Machine-learning estimates, not calculations

Within ML-estimated r²SCAN+rVV10, CsICl2(01-12) (R-3m) with a MgAg(111) (Pm-3m) overlayer (remark: this method failed a lab check: work of separation) is found to have a work of separation of 1.8 J/m^2.